| Compound | Symmetry | System | Functional | Result |
|---|---|---|---|---|
| PbF3 | R-3c | evaluated at temperature T = 300 K | ML-DFT-r2SCAN | lattice thermal conductivity without isotope scattering 1.29 W/(m·K) |
| Mg3Be4ZnTe4Se4 | P21 | evaluated at temperature T = 300 K | ML-r2SCAN+rVV10 | lattice thermal conductivity without isotope scattering 12.5 W/(m·K) |
| Na3VO3S | R3c | - | ML-DFT-r2SCAN | isotopically pure average lattice thermal conductivity at 300 K (r2SCAN, BTE) 1.28 W/(m·K) |
| Na4Tl3CoO8 | R-3m | evaluated at temperature T = 300 K | ML-DFT-r2SCAN | lattice thermal conductivity without isotope scattering 4.0 W/(m·K) |
| Bi2Sb2Ir2Se3O9 | Pmm2 | at 300 K | ML-r2SCAN+U | lattice thermal conductivity without isotope scattering 4.0 W/(m·K) |
| NbVBi2O8 | I-42d | evaluated at temperature T = 300 K | ML-DFT-r2SCAN | lattice thermal conductivity without isotope scattering 1.30 W/(m·K) |
| MgFe4O5 | C2/m | evaluated at temperature T = 300 K | ML-r2SCAN+U | lattice thermal conductivity without isotope scattering 9.8 W/(m·K) |
| K2Ba2ZnN12 | Pbam | evaluated at temperature T = 300 K | ML-DFT-r2SCAN | lattice thermal conductivity without isotope scattering 0.86 W/(m·K) |
| Zn5Sn2P6 | Pbam | evaluated at temperature T = 300 K | ML-DFT-r2SCAN | lattice thermal conductivity without isotope scattering 4.2 W/(m·K) |
| NiSb2S6 | C2/m | evaluated at temperature T = 300 K | ML-r2SCAN+U | lattice thermal conductivity without isotope scattering 12.3 W/(m·K) |
| Zn2SiS2 | Imm2 | temperature: 300 | ML-DFT-r2SCAN | isotopically pure average lattice thermal conductivity at 300 K (r2SCAN, BTE) 15.0 W/(m·K) |
| TlUO2(FSeO3)(SeO3) | P21/c | - | ML-DFT-r2SCAN | isotopically pure average lattice thermal conductivity at 300 K (r2SCAN, BTE) 0.62 W/(m·K) |
| strontium yttrium tantalate | I4/m | evaluated at temperature T = 300 K | ML-DFT-r2SCAN | lattice thermal conductivity without isotope scattering 2.26 W/(m·K) |
| Li2MgSiSe2S2 | Fmm2 | evaluated at temperature T = 300 K | ML-DFT-r2SCAN | lattice thermal conductivity without isotope scattering 7.5 W/(m·K) |
| Ca2UNiI2O12 | Cmce | evaluated at temperature T = 300 K | ML-DFT-r2SCAN | lattice thermal conductivity without isotope scattering 3.7 W/(m·K) |
| Cu24Fe2O15 | P1 | evaluated at temperature T = 300 K | ML-r2SCAN+U | lattice thermal conductivity without isotope scattering 1.35 W/(m·K) |
| TlGe2PTe4 | R3m | evaluated at temperature T = 300 K | ML-DFT-r2SCAN | lattice thermal conductivity without isotope scattering 0.59 W/(m·K) |
| AgBiOBr2 | Cmcm | at 300 K | ML-DFT-r2SCAN | lattice thermal conductivity without isotope scattering 0.95 W/(m·K) |
| Rb3Ni2PaO6 | C2/m | evaluated at temperature T = 300 K | ML-r2SCAN+U | lattice thermal conductivity without isotope scattering 3.7 W/(m·K) |
| AlSi2C2N | R3m | temperature: 300 | ML-DFT-r2SCAN | isotopically pure average lattice thermal conductivity at 300 K (r2SCAN, BTE) 315 W/(m·K) |
| Ca3Al2P4 | Pnma | evaluated at temperature T = 300 K | ML-r2SCAN+rVV10 | lattice thermal conductivity without isotope scattering 3.5 W/(m·K) |
| Ag2Bi2SeS3 | Imm2 | - | ML-DFT-r2SCAN | isotopically pure average lattice thermal conductivity at 300 K (r2SCAN, BTE) 0.66 W/(m·K) |
| BaPaNbO6 | P-31c | - | ML-DFT-r2SCAN | isotopically pure average lattice thermal conductivity at 300 K (r2SCAN, BTE) 2.54 W/(m·K) |
| CaZn3Cd2O6 | C2/m | evaluated at temperature T = 300 K | ML-DFT-r2SCAN | lattice thermal conductivity without isotope scattering 3.6 W/(m·K) |
| RbCoO2 | Pbca | temperature: 300 | ML-r2SCAN+rVV10 | isotopically pure average lattice thermal conductivity at 300 K (r2SCAN, BTE) 1.89 W/(m·K) |
| Ba4As2Se | Fd-3m | evaluated at temperature T = 300 K | ML-DFT-r2SCAN | lattice thermal conductivity without isotope scattering 1.83 W/(m·K) |
| RbNaWS4 | P21/m | evaluated at temperature T = 300 K | ML-r2SCAN+rVV10 | lattice thermal conductivity without isotope scattering 0.51 W/(m·K) |
| Ag2MgPbSe4 | I-42m | temperature: 300 | ML-DFT-r2SCAN | isotopically pure average lattice thermal conductivity at 300 K (r2SCAN, BTE) 0.69 W/(m·K) |
| BeCdC2O4 | R-3m | evaluated at temperature T = 300 K | ML-DFT-r2SCAN | lattice thermal conductivity without isotope scattering 5.8 W/(m·K) |
| CrWO6 | P21/c | evaluated at temperature T = 300 K | ML-DFT-r2SCAN | lattice thermal conductivity without isotope scattering 2.86 W/(m·K) |
| Na4CaBr6 | R-3c | evaluated at temperature T = 300 K | ML-r2SCAN+rVV10 | lattice thermal conductivity without isotope scattering 0.61 W/(m·K) |
| BaCaGe | P4/nmm | - | ML-DFT-r2SCAN | isotopically pure average lattice thermal conductivity at 300 K (r2SCAN, BTE) 1.71 W/(m·K) |